Within ML-r2SCAN+rVV10, amorphous Hf63Ti19Lu13Sc5 oxide (remark: a learned potential made the glass) is found to have an elastic modulus (E) of 140 GPa.
Within ML-r2SCAN+rVV10, amorphous Ga50Hf30Zn20 oxynitride with 50% N (remark: a learned potential made the glass) is found to have an elastic modulus (E) of 129 GPa.
glassy Zr–Al (76 at.% Zr and 24 at.% Al) was studied in ML-DFT (r2SCAN) (remark: a learned potential made the glass; the modulus is about 15% above a fully relaxed glass's), where its elastic modulus (E) equals 87 GPa.
amorphous Ni71C22O7 at 2.229 g/cm³ was studied in ML-r2SCAN+rVV10 (remark: a learned potential made the glass), where its elastic modulus (E) equals 150 GPa.